{"compound": "orthorhombic Zn2InSn3", "space_group": "Cmmm", "method": "ML-DFT-r2SCAN", "reflectivity for light of wavelength 633 nm [%]": 85.2}
{"compound": "orthorhombic Ti6NbPt5", "space_group": "Immm", "method": "ML-DFT-r2SCAN", "L*": 81.7}
{"compound": "cubic Fe64Si63As", "space_group": "Pm-3m", "method": "ML-DFT-r2SCAN", "cohesive energy including spin-orbit coupling [eV/atom]": 4.86}
{"compound": "orthorhombic ZrTa3Ru4", "space_group": "Pmmm", "method": "ML-DFT-r2SCAN", "R at the reflectance dip [%]": 47.0}